Surrogate-model predictions

[ML-estimated r2SCAN+rVV10] Cmcm ZrGe2(001) on I-43m Pd16S7(110): work of separation = 2.92 J/m²
[ML-estimated r2SCAN+rVV10] Fm-3m TiC(100) on Pnma TcP3(100) (remark: this method failed a lab check: work of separation): work of separation = 1.73 J/m²
[ML-estimated r2SCAN+rVV10] Pt2Si(100) (I4/mmm) on a Cu2CdSiS4(110) (Pmn21) substrate (remark: this method failed a lab check: work of separation): work of separation = 0.93 J/m²
[ML-estimated r2SCAN+rVV10] RbLuS2(10-14) (R-3m) on an Ag2SO4(011) (Fddd) substrate: work of separation = 0.95 J/m²
[ML-estimated r2SCAN+rVV10] YSF(10-10) (P63/mmc) on a Ba2CaWO6(001) (I4/m) substrate: work of separation = 0.74 J/m²
[ML-estimated r2SCAN+rVV10] Cu(111) bonded to polar orthorhombic hafnia-structured ZrO2(110) (remark: this method failed a lab check: a work of adhesion's change between two substrates): work of separation = 1.29 J/m²
[ML-estimated r2SCAN+rVV10] LuPd(110) (Pm-3m) on a DyCl3(010) (Cmcm) substrate (remark: this method failed a lab check: work of separation): work of separation = 0.99 J/m²
[ML-estimated r2SCAN+rVV10] Na(110) (Im-3m) on an AlGaN2(100) (Pmc21) [wurtzite (11-20)] substrate (remark: this method failed a lab check: work of separation): work of separation = 0.94 J/m²
[ML-estimated r2SCAN+rVV10] B13C2(01-12) (R-3m) on a HfB2(11-20) (P6/mmm) substrate: work of separation = 4.74 J/m²
[ML-estimated r2SCAN+rVV10] YNi2(110) (Fd-3m) on a TaAs(001) (I41md) substrate: work of separation = 4.55 J/m²
[ML-estimated r2SCAN+rVV10] CsBr(110) (Pm-3m) on an YVO4(110) (I41/amd) substrate: work of separation = 0.41 J/m²
[ML-estimated r2SCAN+rVV10] LaTaO4(100) (P21/c) on a KF(100) (Fm-3m) substrate: work of separation = 0.84 J/m²